Estimates, from a fitted model

Columns: ML-estimated work function [eV]; ML-estimated formation enthalpy [eV atom⁻¹]; ML-estimated Debye temperature Θ_D [K]; ML-estimated bulk modulus [GPa]; ML-estimated Young modulus [GPa]
Zr0.279Hf0.651Se2: 5.4 -1.5 200 35.8 56
Tl0.95In0.05: 3.9 0.01 81 32.7 17.0
BaIrS3: 4.1 -1.2 230 64 73
CoSbO3: 5.3 -1.5 440 118 157
cerium monocarbide: 2.0 -0.47 290 88 103
CsMo2As2 [I4/mmm]: 1.5 -0.39 210 41.7 64
Mo0.4W0.6C1.007: 4.9 -0.23 690 386 627
Zr0.85Se0.15 [P63/mmc]: 3.6 -0.51 250 100 119
YPt6: 4.9 -0.51 280 211 232
TmZn4: 4.1 -0.36 310 80 121
LaPt6: 4.6 -0.55 270 192 211
TlBi0.58Sb0.42Te2: 4.7 -0.25 160 35.1 49.9
Re3As4 [C2/m]: 5.0 -0.15 340 171 243
MoSe1.95O0.05: 5.1 -0.8 250 45.7 81
CH6NTiCl3 [Pc]: 5.0 -0.76 250 11.8 17.4
La0.9Sr0.1B6: 2.6 -0.53 750 171 298